# A fitted model's guesses for materials that may not exist (not calculations)

[ML-r2SCAN] orthorhombic KNi₂S₃ in Cmcm: E(next same-spin CB) − E(lowest CB) = 0.03 eV